# Output of a DFT surrogate

With ML-r2SCAN meta-GGA, we obtain for hexagonal AlNiGd [No. 189] an AU of 1.03.
Calculations on orthorhombic SrBa₂As₄ [No. 43] with ML-r2SCAN+rVV10 yield an AU of 0.251.
Calculations on triclinic PtNi₇Ge₈ [No. 2] with ML-r2SCAN meta-GGA yield an AU of 0.91.
Calculations on monoclinic HfNb₅ [No. 12] with ML-r2SCAN meta-GGA yield an AU of 1.12.
With ML-r2SCAN meta-GGA, we obtain for tetragonal PtY₂BaO₅ [No. 127] an AU of 0.43.
With ML-r2SCAN meta-GGA, we obtain for orthorhombic V₂TaB₄ [No. 71] an AU of 0.112.
With ML-r2SCAN+U, we obtain for hexagonal Co₃Fe₃Te₄O₄ [No. 174] an AU of 1.62.
Calculations on Y4ZrN5 [I4/mmm] with ML-r2SCAN meta-GGA yield an AU of 0.0197.
With ML-r2SCAN meta-GGA, we obtain for orthorhombic GaNb₄ [No. 69] an AU of 0.45.
With ML-r2SCAN+rVV10, we obtain for orthorhombic Zr₂Se₃O [No. 31] an AU of 5.7.
Calculations on monoclinic TiCrY₂O₆ [No. 14] with ML-r2SCAN+U yield an AU of 0.188.
Calculations on orthorhombic U₃K₄Cs₂O₁₂ [No. 62] with ML-r2SCAN meta-GGA yield an AU of 0.61.